Ga2CdSe2Te2 (#1) was studied in ML-DFT (r2SCAN), where its peak electromechanical coupling k² of the shear thickness mode equals 0.7 %. Within ML-DFT (r2SCAN), CsNa3(NO3)4 (R32) is found to have a peak electromechanical coupling k² of the shear thickness mode of 0.9 %. NaAsSe2 (#9) was studied in ML-DFT (r2SCAN), where its peak electromechanical coupling k² of the shear thickness mode equals 1.8 %. Be2CoSe4H (#4) was studied in ML-DFT (r2SCAN), where its peak electromechanical coupling k² of the shear thickness mode equals 0.8 %. Within ML-DFT (r2SCAN), AgCu2TaS4 (I-42m) is found to have a peak electromechanical coupling k² of the shear thickness mode of 0.9 %. ZnCa2P2 (#36) was studied in ML-DFT (r2SCAN), where its peak electromechanical coupling k² of the shear thickness mode equals 12.1 %. Within ML-DFT (r2SCAN), copper germanium sulphide (#9) is found to have a peak electromechanical coupling k² of the shear thickness mode of 0.3 %. Within ML-r2SCAN and HSE06, VAlBa3Se7 (#173) is found to have a peak electromechanical coupling k² of the shear thickness mode of 7.6 %. BeZnSe2 (#122) was studied in ML-DFT (r2SCAN), where its peak electromechanical coupling k² of the shear thickness mode equals 0.1 %. Within ML-r2SCAN+rVV10 and r2SCAN, AlAgGeTe4 (#82) is found to have a peak electromechanical coupling k² of the shear thickness mode of 0.6 %. Within ML-DFT (r2SCAN), LiTiBO4 (I-4) is found to have a peak electromechanical coupling k² of the shear thickness mode of 5.4 %. CrAlY3S7 (#173) was studied in ML-r2SCAN and HSE06, where its peak electromechanical coupling k² of the shear thickness mode equals 2.4 %. Nb12SeO33 (#5) was studied in ML-DFT (r2SCAN), where its peak electromechanical coupling k² of the shear thickness mode equals 3.1 %. Within ML-r2SCAN+rVV10 and r2SCAN, ZrGeS3Se (#36) is found to have a peak electromechanical coupling k² of the shear thickness mode of 0.8 %. SbGaCr4S8 (F-43m) was studied in ML-r2SCAN and PBEsol+U, where its peak electromechanical coupling k² of the shear thickness mode equals 0.5 %. Within ML-DFT (r2SCAN), Al2BaSiS6 (#1) is found to have a peak electromechanical coupling k² of the shear thickness mode of 5.7 %. BeIn2GeN4 (I-42m) was studied in ML-DFT (r2SCAN), where its peak electromechanical coupling k² of the shear thickness mode equals 2.4 %. Within ML-DFT (r2SCAN), TaNbCo2Sn2 (Pm) is found to have a peak electromechanical coupling k² of the shear thickness mode of 6.6 %. Mo2TaO6 (#113) was studied in ML-r2SCAN+U and HSE06, where its peak electromechanical coupling k² of the shear thickness mode equals 0.9 %. ZnAl2GeN4 (I-42m) was studied in ML-DFT (r2SCAN), where its peak electromechanical coupling k² of the shear thickness mode equals 1.1 %. Ga3AgP2Se2 (#115) was studied in ML-DFT (r2SCAN), where its peak electromechanical coupling k² of the shear thickness mode equals 0.4 %. Zn4P6N12S (I-43m) was studied in ML-DFT (r2SCAN), where its peak electromechanical coupling k² of the shear thickness mode equals 0.1 %. Within ML-DFT (r2SCAN), Au3Cu3Ga4In2Se8O4 (#4) is found to have a peak electromechanical coupling k² of the shear thickness mode of 1.0 %. Within ML-r2SCAN+rVV10 and r2SCAN, AgCuMgSiTe4 (I-4) is found to have a peak electromechanical coupling k² of the shear thickness mode of 0.3 %.